Estimates, from a fitted model

For each compound: ML-estimated band gap [eV]; ML-estimated bulk modulus K [gigapascals]
Ca₂WSeO₇ | 4.2 65
magnesium arsenide (MgAs) | 1.1 54
strontium cadmium oxide (Sr₀.₀₆Cd₀.₉₄O) | 2.7 140
Ce₂CuSe₂O₂ | 1.4 83
barium magnesium selenide (Ba₀.₀₆₈Mg₀.₉₃₂Se) | 4.0 55
calcium aluminum arsenide (Ca₃AlAs₃) | 1.4 51
potassium palladium nitride (K₂PdN₂) (P-3m1, No. 164) | 1.1 36.8
Ni0.96Fe0.04O | 3.7 192
H₁₀AgC₅SBrN₂ | 3.1 13.0
Ti0.8V0.2SiO4 | 2.9 128
Ag2CdSiS4 | 2.7 61
In₀.₁₈₄₅Ga₀.₄₃₀₅Cu₀.₆₅Ge₀.₃₇₅S₂ | 2.2 59
Dy₄Ge₀.₄Si₂.₆O₁₂ | 6.4 149
dysprosium aluminum sulfide (Dy₃AlS₆) | 2.9 77
Bi₅FO₇ | 2.9 53
silver indium gold selenide (Ag₂InAuSe₄) | 0.76 41.9